Machine-learning estimates, not calculations

crystal & symmetry & system & method & remark & result \\
\hline
rock-salt ZrN & - & vacancy-mediated Nb_Zr (V_Zr partner) & ML-predicted r2SCAN & - & migration barrier 4.47 eV \\
alpha-quartz GeO2 & - & one Mn atom in place of a host Ge atom in the first coordination shell of substitutional Be on the Ge site & ML-predicted HSE06 & - & pair binding energy at total charge -2 0.4 eV \\
3C-SiC & - & complex of B replacing a Si atom and Be on the Si site & ML-predicted HSE06 & shallow levels aren't counted & ε(0/-1) − E_V 0.49 eV \\
HfZrO4 & Pc & magnesium replacing a hafnium atom next to a missing hafnium atom, an ordered alloy & estimated HSE06 & - & binding energy (positive if they attract) (Mg_Hf(-2) + v_Hf(-4) → Mg_Hf–v_Hf(-6)) -0.9 eV \\
alpha-quartz SiO2 & - & extra F atom between lattice sites directly beside the O vacancy & ML-HSE06 & - & binding energy (positive if they attract) (Fermi level at the valence band's top) 1.86 eV \\
monoclinic ZrO2 & - & interstitial Fe and the Cd_Zr substitutional defect on neighbouring sites & ML-estimated HSE06 & shallow levels aren't counted & transition level for +1/0 relative to the VBM 2.19 eV \\
anatase TiO2 & I41/amd & Cl_O-Y_Ti complex & ML-predicted HSE06 & - & neutral complex dissociation energy 2.8 eV \\
zinc-blende GaAs & - & S_As substitution paired with a Ti atom occupying a Ga site & estimated HSE06 & - & fixed-charge binding energy for S_As(+1) + Ti_Ga(+1) → S_As–Ti_Ga(+2) -0.37 eV \\
monoclinic HfO2 & P21/c & As on Hf's site next to interstitial N & ML-HSE06 & shallow levels aren't counted & ε(0/-2) measured down from the conduction band edge 2.25 eV \\
bulk hexagonal BN & - & first-neighbour pair formed by substitutional Sr on the B site and an interstitial Co atom & ML-predicted HSE06 & - & complex binding energy, Sr_B(+1) + Co_i(+1) → Sr_B–Co_i(+2) 1.48 eV \\
zinc-blende ZnSe & - & substitutional Te on the Se sublattice beside Nb in place of one Zn atom & estimated HSE06 & shallow levels aren't counted & +1/0 ionization level above the VBM 1.89 eV \\
silicon & - & Pd occupying one Si site and an extra Si atom between lattice sites on neighbouring sites & surrogate HSE06 & shallow levels aren't counted & E(0/-1) − E_VBM 0.96 eV \\
wurtzite GaN & P63mc & interstitial F next to interstitial vanadium (V, which isn't a vacancy) & ML-DFT-HSE06 & - & E$_b$ (energy cost of separating the pair) for F$_{\mathrm{i}}$′ + vanadium$_{\mathrm{i}}^{••}$ -> (F$_{\mathrm{i}}$-vanadium$_{\mathrm{i}}$)$^{•}$ 1.48 eV \\
crystalline InGaZnO4, with Ga and Zn ordered in rows & - & complex of Ge on the Ga sublattice and the V_Ga defect at nearest-neighbour separation & surrogate HSE06 & shallow levels aren't counted & -1/-2 level, VBM-referenced 1.31 eV \\
C & Fd-3m & O on C's site next to interstitial F & ML-HSE06 & shallow levels aren't counted & position of the -1/-2 level above the VBM 5.24 eV \\
rutile SnO2 & - & mobile interstitial N with charge -3 & ML-r2SCAN & - & kinetic barrier to long-range diffusion 1.57 eV \\
α-Al2O3 & R-3c & I_O substitution paired with a Zr_Al substitution & ML-HSE06 & - & binding energy (positive if they attract) (Fermi level at the valence band's top) -0.62 eV \\
monoclinic Ga2O3 & - & one Se atom in place of a host O atom paired with the Ga interstitial at nearest-neighbour distance & ML-estimated HSE06 & shallow levels aren't counted & thermodynamic +3/+1 level above the valence band 3.58 eV \\
antiferrodistortive SrTiO3 & - & interstitial Cu next to interstitial H & ML-predicted HSE06 & shallow levels aren't counted & ε(+3/+2) referenced to the valence band edge 1.52 eV \\
orthorhombic Si2N2O & - & Ca on Si's site next to F on O's site & estimated HSE06 & - & stabilization energy of the pair in Ca_Si(-2) + F_O(-1) → Ca_Si–F_O(-3) -0.22 eV \\
AlN & P63mc & +1 state of interstitial P atoms, wurtzite & surrogate r2SCAN & - & activation energy for migration 1.22 eV \\
Co & P63/mmc & Br migration by the vacancy mechanism, hcp, on Co's site, paired with a vacancy of Co & ML-estimated r2SCAN & - & activation energy for migration 0.88 eV \\
zinc-blende CdTe & - & Ag-on-Cd substitution and interstitial Cr on neighbouring sites & surrogate HSE06 & - & energy lowering upon pairing, Ag_Cd(-1) + Cr_i(0) → Ag_Cd–Cr_i(-1) 0.13 eV \\
wurtzite ZnO & P63mc & complex of a Cd atom occupying a Zn site and Y at a Zn site & ML-HSE06 & - & binding energy (attraction positive) for Cd_Zn(0) + Y_Zn(+1) → Cd_Zn–Y_Zn(+1) 0.06 eV \\